Formula & Theory & Remark & Result \\
\hline
AlSb$_{0.8125}$As$_{0.1875}$/Al$_{0.75}$In$_{0.25}$Sb interface, pseudomorphic on InAs$_{0.625}$P$_{0.375}$(001) & ML-HSE06 + SOC & this method failed a lab check & hole barrier from the first layer into the second -0.3 eV \\
cubic LaAlO$_{3}$(110) covered by orthorhombic Pd$_{3}$Te$_{2}$(010) & ML-r2SCAN+rVV10 & this method failed a lab check & work of separation 0.9 J/m² \\